Neural-network predictions for materials that may not exist (not first-principles results):

With ML-r²SCAN, we obtain for Ba2Sc3W2O2 (space group I4/mmm) a shear modulus of 33 GPa. With ML-r²SCAN, we obtain for InCdB<sub>3</sub>O<sub>7</sub> (space group Pc, No. 7) a predicted band gap of 3.4 eV. Calculations on C<sub>8</sub>H<sub>17</sub>N<sub>3</sub>O<sub>4</sub> (space group P2<sub>1</sub>, No. 4) with ML-r²SCAN yield a static dielectric constant of 4.0. Calculations on non-crystalline Ti<sub>20.7</sub>Ta<sub>6.1</sub>Nb<sub>2.9</sub>Si<sub>2.2</sub>O<sub>68.2</sub> with ML-r2SCAN+rVV10 (remark: a learned potential made the glass) yield a density of 4.8 g/cm³. Calculations on non-crystalline Hf<sub>16.2</sub>Al<sub>11</sub>Y<sub>9.6</sub>O<sub>63.2</sub> with ML-r2SCAN+rVV10 (remark: a learned potential made the glass) yield a formation energy of -3.6 eV/atom. With ML-r²SCAN, we obtain for Y<sub>2</sub>ZnTi<sub>3</sub>O<sub>10</sub> (space group I-4m2, No. 119) a formation energy of -3.3 eV per atom. Calculations on the (10-1) surface of Sn13Rh3 (space group P2) with ML-r²SCAN yield a surface energy of 0.7 J/m². Calculations on Y3Re on amorphous Al2O3 with ML-r²SCAN (remark: a learned potential made the glass; this method failed a lab check) yield an effective work function of 3.4 eV. Calculations on Ag vacancy in Ag2HgSnTe4 (space group I-4) with ML-r2SCAN with HSE06 band edges (remark: further charges may be stable) yield a transition level above valence band (0/-1) of 0.0 eV. Calculations on CsCr(SO<sub>4</sub>)<sub>2</sub> (space group C2/m, No. 12) with ML-r2SCAN+U and HSE06 yield an electronic permittivity of 2.6. With ML-r2SCAN+rVV10 with HSE06 band edges, we obtain for CoAl(110)/PbF<sub>2</sub>(110) an electron barrier of 2.3 eV. With ML-r²SCAN, we obtain for Sm<sub>4</sub>Cd<sub>3</sub> (space group C2/m, No. 12) a bulk modulus of 49 GPa.